Estimated by a model fitted to DFT

formula & method & remark & work of separation [J m-2] \\
\hline
rock salt-structured TaC (110)–Be (0001) interface & ML-estimated r²SCAN+rVV10 & this method has passed no lab check, and failed one on pairs that react & 3.96 \\
NiSi$_{2}$ (110) (Fm$\bar{3}$m) grown on NdPt$_{2}$ (110) (Fd$\bar{3}$m) & ML-estimated r²SCAN+rVV10 & - & 3.13 \\
ZrB$_{2}$ (0001) (P6/mmm) grown on HfSe$_{2}$ (0001) (P$\bar{3}$m1) & ML-estimated r²SCAN+rVV10 & this method failed a lab check: work of separation & 1.89 \\
Ti (10$\bar{1}$1) (P6$_{3}$/mmc) grown on Yb (100) (Fm$\bar{3}$m) & ML-estimated r²SCAN+rVV10 & - & 2.19 \\